Rough figures, taken from calculations and perturbed at random

Task: estimate the approximate r2SCAN result for substitutional Si on the Nb sublattice diffusing with a Nb vacancy in Nb in Im-3m (bcc).
Answer: energy barrier for diffusion (excluding formation) (in all three dimensions) 0.39 eV

Task: estimate the approximate r2SCAN result for Au_i, q = -1 in HfSiO4 (zircon-type).
Answer: migration barrier (along [0 0 1]) 0.17 eV

Task: estimate the approximate r2SCAN result for calcium hopping via vacancies in BeO in P63mc (wurtzite, on Be's site, paired with a vacancy of Be, charge -2).
Answer: hopping barrier for long-range diffusion (within the (0 0 1) plane) 2.15 eV

Task: estimate the approximate r2SCAN result for La substituting In and migrating via a In vacancy, q = -3 in bixbyite In2O3.
Answer: hopping barrier for long-range diffusion (in all three dimensions) 2.23 eV